Estimates for ideal, clean interfaces

compound; theory; work of separation W_sep [J/m²]
trigonal CaZn₂P₂ (101̄1)/orthorhombic SiS₂ (010) junction; ML-estimated r2SCAN+rVV10; 0.26
Pnnm Zr2Se(100) on Pm-3m HfRu(100); ML-estimated r2SCAN+rVV10; 3.28